Surrogate-model predictions

[ML-predicted HSE06] anatase TiO2, oxygen vacancy defect complexed with carbon replacing oxygen (remark: shallow levels aren't counted): transition level above valence band (+3/0) = 3.09 eV
[ML-HSE06] zinc blende GaSb, sodium replacing gallium complexed with sodium replacing gallium (remark: shallow levels aren't counted): transition level above valence band (-1/-2) = 0.27 eV